Rough figures, taken from calculations and perturbed at random

| compound | symmetry | case | functional | remark | result |
|---|---|---|---|---|---|
| α-Al2O3 | - | nearest-neighbour pair of La occupying one Al site and the Cu interstitial | approximate HSE06 | La_Al–Cu_i(+2) is lower with its parts further apart | +2/+1 ionization level above the VBM 2.39 eV |
| LiTaO3 | R3c | migration of interstitial iron, rhombohedral, charge +3, unpaired electrons: 5 | approximate HSE06 | If the spin changes on the way, to 3 unpaired electrons, the barrier in r2SCAN could be as low as 2.51 eV | hopping barrier for long-range diffusion (in all three dimensions) 2.44 eV |
| monoclinic ZrO2 | - | complex of magnesium at a zirconium site and a fluorine interstitial | approximate HSE06 | Mg_Zr–F_i(-1) can rearrange into a lower defect; Mg_Zr–F_i can rearrange into a lower defect | position of the -1/-3 level above the VBM 2.43 eV |
| β-Si3N4 | - | P interstitial with charge -1 | approximate HSE06 | - | migration barrier (along [0 0 1]) 0.79 eV |
| zircon, ZrSiO4 | - | Al_Si-V_O complex | approximate HSE06 | - | energy of the 0/-1 transition above the valence band top 4.39 eV |
| m-HfO2 | - | C on O's site next to interstitial Cu | approximate HSE06 | a level of C_O–Cu_i may be missing | binding energy (positive if they attract) (C_O(-1) + Cu_i(+1) → C_O–Cu_i(0)) 1.68 eV |
| ZB GaAs | - | As on Ga's site next to a vacancy of Ga | approximate HSE06 | As_Ga–v_Ga can rearrange into a lower defect | ε(-1/-2) referenced to the valence band edge 0.48 eV |
| A-La2O3 | - | Al on La's site next to Zr on La's site | approximate HSE06 | the host may rearrange around Al_La–Zr_La(+2) | energy of the +2/+1 transition below the conduction band bottom 4.82 eV |
| monoclinic Ga2O3 | - | N-on-O substitution next to the Sn-on-Ga substitution | approximate HSE06 | - | association energy for N_O(+1) + Sn_Ga(+1) → N_O–Sn_Ga(+2) -0.71 eV |
| 4H-SiC | - | vacant Si site adjacent to Cl occupying one C site | approximate HSE06 | v_Si can rearrange into a lower defect | binding energy at E_F = the valence band's top 3.63 eV |
| bixbyite Y2O3 | - | interstitial N carrying total charge -3 | approximate r2SCAN | In r2SCAN a form with the displaced host atom further from the guest, or the host further rearranged, lies up to 0.3 eV below the lowest compact form | diffusion barrier (in all three dimensions) 2.13 eV |
| wurtzite AlN | - | magnesium atom occupying an aluminum site next to interstitial hydrogen | approximate HSE06 | - | +1/0 charge-state transition energy above the VBM 0.1 eV |
| GaN | P63mc | vacancy-mediated Sc diffusion, wurtzite, on Ga's site, paired with a vacancy of Ga, charge -3 | approximate HSE06 | - | hopping barrier for long-range diffusion (within the (0 0 1) plane) 2.28 eV |
| α-quartz SiO2 | - | P_Si substitutional defect next to a single Mg atom replacing Si | approximate HSE06 | - | defect-pair binding energy for Mg_Si(-1) + P_Si(+1) → Mg_Si–P_Si(0) 1.54 eV |
| wurtzite ZnO | - | S on O's site next to a vacancy of Zn | approximate HSE06 | S_O–v_Zn can rearrange into a lower defect | binding energy evaluated at mid-gap 1.6 eV |
| tetragonal SrTiO3 | - | F on the O site beside Al substituting for Ti | approximate HSE06 | sensitive to the host's soft mode; the perfect host can distort, which the reference lacks | binding energy, neutral complex from neutral partners 3.49 eV |
| In0.5Ga0.5As, with In and Ga in alternate (001) planes (the real alloy is mostly random) | - | Be_Ga-Sn_In complex | approximate HSE06 | Be_Ga–Sn_In(0) can rearrange into a lower defect | binding energy with pair and constituents neutral 0.81 eV |
| GeO2 | P42/mnm | K migration by the interstitial mechanism, rutile, charge +1 | approximate r2SCAN | - | activation energy for migration (along [0 0 1]) 0.27 eV |
| Y3Al5O12 | Ia-3d | +4 state of Ru_int, garnet, unpaired electrons: 2 | approximate r2SCAN | In r2SCAN a form with the displaced host atom further from the guest, or the host further rearranged, lies up to 0.2 eV below the lowest compact form | hopping barrier for long-range diffusion (in all three dimensions) 1.81 eV |
| MgO | Fm-3m | Li on Mg's site next to interstitial H | approximate HSE06 | - | 0/-2 thermodynamic level below the CBM 0.62 eV |
| diamond-cubic Ge | Fd-3m | gallium substituting for germanium paired with substitutional phosphorus on the germanium sublattice | approximate HSE06 | - | binding energy with the Fermi level at the valence band's top 0.33 eV |
| Hf0.5Zr0.5O2 in hafnia's polar orthorhombic form, with Hf and Zr in alternate (001) planes | - | nearest-neighbor pair of substitutional Al on the Zr sublattice and Al in place of one Zr atom | approximate HSE06 | the host may rearrange around Al_Zr–Al_Zr(0) | E_B (neutral) 1.25 eV |